# Machine-learning estimates for materials that may not exist (not calculations)

[ML-r2SCAN with HSE06 band edges] WSi2O7 (space group Pa-3), Si vacancy (remark: further charges may be stable): transition level above valence band (0/-1) = 2.30 eV
[ML-HSE06] KZnPO4 (potassium zinc phosphate) (space group P2_1/c, no. 14), K antisite on the Zn site (remark: further charges may be stable): transition level above valence band (0/-1) = 0.82 eV
[ML-r2SCAN+rVV10 with HSE06 band edges] AgBi2Se3Cl (space group P21/m, No. 11), Zr-for-Se substitution (Zr_Se) (remark: further charges may be stable): transition level above valence band (0/-1) = 0.86 eV
[ML-DD-RSH-CAM] Cs3AgTe (space group P4/nmm, No. 129), Te antisite on the Ag site (Te_Ag) (remark: further charges may be stable): transition level above valence band (0/-1) = 1.65 eV
[ML-HSE06] Sr6TiO8 (space group Fm-3m, No. 225), N-for-O substitution (N_O) (remark: further charges may be stable): transition level above valence band (0/-1) = 2.06 eV
[ML-r2SCAN with HSE06 band edges] BaSbW4NO16 (space group I-42m, No. 121), Nb-for-W substitution (Nb_W) (remark: further charges may be stable): transition level above valence band (0/-1) = 1.37 eV
[ML-r2SCAN with HSE06 band edges] CuBSe2 (space group Pna21, No. 33), Sr-for-Se substitution (Sr_Se) (remark: further charges may be stable): transition level above valence band (0/-1) = 1.20 eV
[ML-r2SCAN with HSE06 band edges] Si3N4 (space group Fd-3m), Au on N's site (remark: further charges may be stable): transition level above valence band (0/-1) = 3.65 eV